* monoclinic MnS₅C₆ (C2/m, monoclinic): ML-DFT (r2SCAN) estimated band gap 0.4 eV
* orthorhombic Hf₃NaN₅(010) slab (Cmcm, orthorhombic): ML-DFT (r2SCAN) adsorption energy E_ads of F at the r2SCAN level -1.0 eV
* triclinic Ir₆Sc₁₇YO₃₆ (P1, triclinic): ML-r²SCAN+U bulk elastic modulus 187 GPa
* fcc titanium, V at infinite dilution: ML-DFT (r2SCAN) solution energy referenced to the solute's elemental chemical potential 0.3 eV